1. cubic Mg₆O₈Ti [Fm3̄m], vanadium-on-oxygen substitution, under the most favorable growth conditions for the defect: ML-r²SCAN with HSE06 band edges (remark: further charges may be stable) formation energy with the Fermi level at midgap 2.68 eV
2. a-Se₈₂Ge₁₁Sb₇: ML-r²SCAN+rVV10 (remark: a learned potential made the glass) ρ 4.38 g/cm^3
3. monoclinic AgAuCa₃Pd₇ [Pm]: ML-DFT (r2SCAN) plasma frequency ω_p 3.48 eV
4. BiScO₃–PbHf₀.₂₅Ti₀.₇₅O₃ heterointerface, strained to KTaO₃ (001): an ML model of a dielectric-dependent hybrid + SOC (remark: this method failed a lab check) ΔE_c (PbHf₀.₂₅Ti₀.₇₅O₃ relative to BiScO₃) -0.91 eV
5. orthorhombic ordered Ba₀.₅Ca₀.₅Au [Amm2]: ML-DFT (r2SCAN) bulk modulus B_0 40.2 GPa
6. hexagonal K₃Ni₂O₆Sb [P6₃/mcm], K and Ni on each other's sites, charge: 0: ML-r²SCAN+U E_f (close antisite pair) 3.88 eV
7. crystalline Ti3ZrN4 on amorphous HfSiO4 with 7 O/nm² between them: ML-DFT (r2SCAN) (remark: a learned potential made the glass; this method failed a lab check) effective work function 5.40 eV
8. Os(0001)/GaN(101̄0): ML-r²SCAN+rVV10 (remark: this method failed a lab check) work of separation W_sep 2.46 J m-2
9. orthorhombic B₆C₉Ca₃Li₄ [Pmn2₁], at 300 kelvin: ML-DFT (r2SCAN) phonon thermal conductivity of the isotopically pure crystal 17.7 W/m·K
10. Lu5Fe2Re3B7 [R-3m]: ML-DFT (r2SCAN) bulk modulus B_0 162 GPa
11. a-Se₆₉As₃₁: an ML model of a learned potential ρ 4.22 g/cm^3
12. monoclinic C₄Sr₃Te [C2/m], (201) surface plane: ML-DFT (r2SCAN) surface energy σ 0.40 J m-2
13. P6₃/mmc CuScO₂(112̄0)/C2/c BiVO₄(110) interface: ML-r²SCAN+rVV10 with HSE06 band edges ΔE_v (CuScO₂ relative to BiVO₄) 1.48 eV
14. 1L-HfSe₂ in contact with Hf(0001): ML-r²SCAN+rVV10 energy per unit area to separate the interface into unrelaxed slabs 1.97 J m-2
15. LaInIrO6 [P-31c]: ML-hybrid DFT (HSE06) predicted bandgap 1.82 eV
16. orthorhombic Au₂PdZn₈ [Imm2], (110) surface plane: ML-DFT (r2SCAN) electron work function 4.42 eV